1. V5Zn2TePb8O4 in C2221: ML-r2SCAN+U (remark: without LO-TO splitting) top zone-centre optical mode 520 cm^-1